Estimates, from a fitted model

Columns: ML-estimated band gap [eV]; ML-estimated energy of formation [eV/atom]
Cr$_{0.04}$Mg$_{0.96}$S = 4.00 -1.70
Mo$_{0.3}$W$_{0.7}$S$_{0.62}$Se$_{1.38}$ = 1.68 -0.74
ScCsP$_2$Te$_6$ = 1.08 -0.61
Er$_3$Rb$_3$P$_4$O$_{16}$ = 6.71 -3.13
BaAl4Te7 = 2.33 -0.89
trigonal Cs$_3$Sb$_{1.77}$Bi$_{0.23}$Br$_9$ (space group P$\bar{3}$m1) = 2.48 -1.31
Hg3S2I1.96Cl0.04 = 2.29 -0.33
CuGa$_2$La$_8$Ba$_2$O$_{18}$ = 2.82 -3.27